Rough figures, taken from calculations and perturbed at random.

The predicted transition level below conduction band (+2/0) for the Hf–Sn complex (Hf_{Ga}–Sn_{Ga}) in beta-Ga2O3 (C2/m) (remark: at or just beyond a band edge in HSE06), using approximate PBE0, is -0.05 eV.
If approximate HSE06 hybrid DFT is used for N on O's site in ZrSiO4 (I41/amd), the resulting transition level below conduction band (+2/+1) is 5.12 eV.
What does approximate HSE06 hybrid DFT give for the transition level below conduction band (+3/+2) of the C–vacancy complex (C_{B}–Va_{N}) in BN (F-43m) (remark: C_B–v_N can rearrange into a lower defect; at or just beyond a band edge in HSE06)? 6.4 eV.
If approximate HSE06 hybrid DFT is used for the Ga–Mg complex (Ga_{Si}–Mg_{Si}) in alpha-quartz SiO2, the resulting transition level below conduction band (0/-1) is about 5.30 eV.
In this work, the transition level below conduction band (+1/0) for a beryllium divacancy (Va_{Be}–Va_{Be}) in wurtzite BeO (remark: v_Be–v_Be(+1) can rearrange into a lower defect; the host may rearrange around v_Be–v_Be(+1); v_Be–v_Be can rearrange into a lower defect) at the approximate HSE06 hybrid DFT level is 8.7 eV.
With exchange and correlation described by approximate HSE06 hybrid DFT, the transition level below conduction band (+1/0) for the Mg–N complex (Mg_{Sc}–N_{O}) in cubic Sc2O3 (Ia-3) is about 3.42 eV.
Next is the B–O complex (B_{Al}–O_{N}) in 2H-AlN, where approximate HSE06 hybrid DFT puts the transition level below conduction band (0/-1) at 0.84 eV.
Note that the approximate HSE06 hybrid DFT transition level below conduction band (+1/0) for the Sn–vacancy complex (Sn_{In}–Va_{In}) in CuAu-type InGaAs2 (long-range-ordered alloy) (remark: Sn_In–v_In can rearrange into a lower defect; at or just beyond a band edge in HSE06) is about 0.31 eV.
At the approximate HSE06 hybrid DFT level, the transition level below conduction band (0/-1) for the Ti–Y complex (Ti_{Zr}–Y_{Zr}) in monoclinic ZrO2 (P21/c) is 3.9 eV.
With exchange and correlation described by approximate HSE06 hybrid DFT, the transition level below conduction band (-3/-4) for a zinc divacancy (Va_{Zn}–Va_{Zn}) in zinc-blende ZnS (remark: v_Zn–v_Zn(-4) is lower with its parts further apart; v_Zn–v_Zn(-4) may not be converged; v_Zn–v_Zn can rearrange into a lower defect) is 0.59 eV.
The entry for the Si–Si complex (Si_{Sc}–Si_{Sc}) in bixbyite Sc2O3 records the approximate HSE06 hybrid DFT transition level below conduction band (0/-2) as about 0.7 eV.
The approximate HSE06 hybrid DFT functional places the transition level below conduction band (+3/0) for N on O's site next to Ta on Hf's site in monoclinic HfO2 (P21/c) at about 3.8 eV.
Here the transition level below conduction band (0/-1) for Cl on S's site next to Nb on Mo's site in 2H-MoS2 (P63/mmc) is given by approximate HSE06 hybrid DFT as about 0.3 eV.
For a system consisting of the Si–vacancy complex (Si_{Ga}–Va_{N}) in hexagonal GaN, the approximate HSE06 hybrid DFT transition level below conduction band (+2/+1) is 0.9 eV.
Applied to the Zn–vacancy complex (Zn_{Ga}–Va_{Ga}) in InGaZnO4 (P2/m, long-range-ordered alloy) (remark: Zn_Ga–v_Ga(+1) can rearrange into a lower defect; the host may rearrange around Zn_Ga–v_Ga(+1); the host may rearrange around Zn_Ga–v_Ga(0)), approximate HSE06 hybrid DFT gives the transition level below conduction band (+1/0) as about 2.40 eV.
Result for the O–vacancy complex (O_{N}–Va_{N}) in β-Si3N4 (remark: the host may rearrange around O_N–v_N(-3); the host may rearrange around O_N–v_N(-4); O_N–v_N(-4) may not be converged), approximate HSE06 hybrid DFT level, transition level below conduction band (-3/-4): 0.41 eV.
Within the approximate HSE06 hybrid DFT approximation, the transition level below conduction band (+2/+1) for Mg on Zr's site next to Nb on Zr's site in monoclinic ZrO2 (P21/c) (remark: the host may rearrange around Mg_Zr–Nb_Zr(+2); the host may rearrange around Mg_Zr–Nb_Zr(+1)) takes the value 4.86 eV.
For the B–N complex (B_{Si}–N_{O}) in Si2N2O (Cmc21), the transition level below conduction band (+2/+1) at the approximate HSE06 hybrid DFT level of theory is 6.1 eV.
